NaAg2NbO4 [I-42m] / ML-r2SCAN meta-GGA / mh* 1.7 m₀
CaZn2(BO3)2 [P2_12_12_1] / ML-r2SCAN meta-GGA / mh* 6 m₀
Si17O6N14 [P2_1] / ML-r2SCAN meta-GGA / mh* 1.2 m₀
K3Tl3Si5Te2Se9 [C2/m] / ML-r2SCAN+rVV10 / mh* 1.3 m₀
Cs6Ti3Be6Si2O19 [P-1] / ML-r2SCAN meta-GGA / mh* 13 m₀
KClO3 [R3m] / ML-r2SCAN meta-GGA / mh* 2.8 m₀
Rb5Te2Cl [I4/mcm] / ML-r2SCAN+rVV10 / mh* 3.0 m₀
sodium bismuth plutonium selenide (Na2BiPuSe4) [P2/m] / ML-r2SCAN+rVV10 / mh* 2.3 m₀
ScTaVO6 [P-31c] / ML-r2SCAN+U / mh* 6 m₀
indium yttrium sulfide (InYS3) [Pnma] / ML-r2SCAN meta-GGA / mh* 1.2 m₀
thallium lead bromide (Tl3PbBr5) [P4_1] / ML-r2SCAN+rVV10 / mh* 1.8 m₀
H36C24N2Cl2O11 [C2/c] / ML-r2SCAN+rVV10 / mh* 16 m₀
Cs2SbBr5 [Pnma] / ML-r2SCAN+rVV10 / mh* 3.1 m₀
TaIn4As2F7 [P6_3/m] / ML-r2SCAN meta-GGA / mh* 0.8 m₀
N19H16F4O [P-1] / ML-r2SCAN+rVV10 / mh* 17 m₀
Ba3GaN3HF [Cc] / ML-r2SCAN meta-GGA / mh* 3.1 m₀
strontium bromide (SrBr2) [P-3m1] / ML-r2SCAN+rVV10 / mh* 1.5 m₀
Ba2SnS3 [P-4m2] / ML-r2SCAN+rVV10 / mh* 0.6 m₀
Sc2TeS2 [Immm] / ML-r2SCAN+rVV10 / mh* 0.4 m₀
Na18Mg2Tl3Bi3Cl34 [R3] / ML-r2SCAN+rVV10 / mh* 5 m₀
In(TeO3)Cl [P2_1/c] / ML-r2SCAN+rVV10 / mh* 4 m₀
CsNpTlPbS4 [R-3] / ML-r2SCAN+rVV10 / mh* 1.4 m₀
Cs2AgP2O7 [Cc] / ML-r2SCAN meta-GGA / mh* 8 m₀
barium platinum sulfide (Ba6PtS5) [C2/m] / ML-r2SCAN+rVV10 / mh* 2.3 m₀
NaSiSbW3O13 [P1] / ML-r2SCAN+rVV10 / mh* 4 m₀
magnesium platinum oxide (MgPtO3) [Cmcm] / ML-r2SCAN+rVV10 / mh* 2.4 m₀
lithium tin oxide (Li8SnO6) [R-3] / ML-r2SCAN meta-GGA / mh* 3.1 m₀
SrEr2Ge3O10 [P2_1/m] / ML-r2SCAN meta-GGA / mh* 7 m₀
Be4CdPo4Te [Pnma] / ML-r2SCAN+rVV10 / mh* 0.4 m₀
C22H36MnN6O12 [P-1] / ML-r2SCAN+rVV10 / mh* 28 m₀
ordered Cs0.5K0.5I0.25Cl0.75 [Cmmm] / ML-r2SCAN+rVV10 / mh* 2.9 m₀
KRbZn2PdF8 [Pnma] / ML-r2SCAN meta-GGA / mh* 4 m₀